| Compound | Space group | Case | Theory | Remark | ε(0/-) − E<sub>v</sub> [eV] |
|---|---|---|---|---|---|
| rhombohedral calcium magnesium dicarbonate | R-3, no. 148 | lithium at the magnesium position | ML-DD-RSH-CAM | further charges may be stable | 2.63 |